A fitted model's guesses for materials that may not exist (not calculations).

With ML-DFT (r2SCAN), we obtain for V4CoAuC2 in P-6m2 an ω_p of 2.61 eV.
Calculations on U2TiIrC4 in Cc with ML-DFT (r2SCAN) yield an ω_p of 1.31 eV.
With ML-r2SCAN+rVV10, we obtain for NiFeAu4 in C2/m an ω_p of 5.27 eV.
With ML-DFT (r2SCAN), we obtain for Hf5NbN6 in C2/m an ω_p of 6.25 eV.
Calculations on Rh2InAl in P4/mmm with ML-DFT (r2SCAN) yield an ω_p of 5.09 eV.
With ML-DFT (r2SCAN), we obtain for SrPd2Sn in R-3m a plasma energy ħω_p (r2SCAN) of 6.10 eV.
Calculations on ThCoGe3 in I4mm with ML-DFT (r2SCAN) yield an ω_p of 3.36 eV.
Calculations on NiGeAs4 in P21/c with ML-DFT (r2SCAN) yield an ω_p of 2.78 eV.
Calculations on MgZnCd in I4_1/amd with ML-DFT (r2SCAN) yield an ω_p of 6.69 eV.
With ML-DFT (r2SCAN), we obtain for RhAs2O6 in P4_2/mnm an ω_p of 2.12 eV.
Calculations on MnPd5 in P4/mmm with ML-DFT (r2SCAN) yield an ω_p of 5.20 eV.
With ML-DFT (r2SCAN), we obtain for Re3B in R-3c an ω_p of 4.52 eV.
With ML-DFT (r2SCAN), we obtain for Sr9Cd3AgAs3Rh9 in R3m an ω_p of 2.17 eV.
Calculations on Zr5In3C in P6_3/mcm with ML-DFT (r2SCAN) yield an ω_p of 2.51 eV.
Calculations on Cu4Ca3 in I4/mmm with ML-DFT (r2SCAN) yield an ω_p of 4.79 eV.
With ML-r2SCAN+rVV10, we obtain for LaNp6Te8 in Fm-3m an ω_p of 2.26 eV.
With ML-DFT (r2SCAN), we obtain for CaLa3Y2Zn6Ga8 in P-4m2 an ω_p of 3.13 eV.
With ML-DFT (r2SCAN), we obtain for Y9Mg12Sc8Pt6 in I4/m an ω_p of 1.91 eV.
With ML-DFT (r2SCAN), we obtain for V2Sn2Pd3Pt4 in I4/mmm an ω_p of 3.15 eV.
With ML-DFT (r2SCAN), we obtain for BaZn6O3 in P1 an ω_p of 2.50 eV.
Calculations on Mg2MnZn3Ge2Au4 in P-1 with ML-DFT (r2SCAN) yield an ω_p of 4.42 eV.
Calculations on ZrNbGa in C2 with ML-r2SCAN+rVV10 yield an ω_p of 3.02 eV.
Calculations on Ca2Co4IrSb3 in P-4m2 with ML-DFT (r2SCAN) yield an ω_p of 2.33 eV.
Calculations on Y2Ni3P4 in P-4m2 with ML-DFT (r2SCAN) yield an ω_p of 3.66 eV.